These calculated values have been blurred a little, so none is exact.

Modelling the Fm$\bar{3}$m MnO (100)/I$\bar{4}$2d AgAlSe$_2$ (101) heterointerface with approximate r²SCAN+rVV10 with HSE06 band edges, one finds that the E$_c$(MnO) - E$_c$(AgAlSe$_2$) is about -0.3 eV.
For reference, the approximate r²SCAN+rVV10 with HSE06 band edges E$_c$(BeS) - E$_c$(WSe$_2$) for the F$\bar{4}$3m BeS (111)B/P6$_3$/mmc WSe$_2$ (0001) heterointerface is about 2.34 eV.
The E$_c$(MgSe$_2$) - E$_c$(SnTe) that approximate r²SCAN+rVV10 with HSE06 band edges assigns to Pa-3 MgSe2(100) on Fm-3m SnTe(100) is about 0.93 eV.
Checked the approximate r²SCAN+rVV10 with HSE06 band edges E$_c$(LuTaO$_4$) - E$_c$(Ca$_4$Sb$_2$O) for the P2/c LuTaO$_4$ (11$\bar{1}$)/I4/mmm Ca$_4$Sb$_2$O (001) heterointerface and got -0.40 eV.
For the I4/mmm SrO$_2$ (001)/R$\bar{3}$m BaNiF$_6$ (10$\bar{1}$0) heterointerface, the E$_c$(SrO$_2$) - E$_c$(BaNiF$_6$) at the approximate r²SCAN+rVV10 with HSE06 band edges level of theory is about 2.66 eV.
In this work, the E$_c$(ZnGeN$_2$) - E$_c$(HfO$_2$) for Pna21 ZnGeN2(010) on Fm-3m HfO2(110) at the approximate r²SCAN+rVV10 with HSE06 band edges level is -0.64 eV.
The E$_c$(ZrO$_2$) - E$_c$(CsCl) for the P4$_2$/nmc ZrO$_2$ (001)/Pm$\bar{3}$m CsCl (100) heterointerface, according to approximate r²SCAN+rVV10 with HSE06 band edges, is about -0.6 eV.
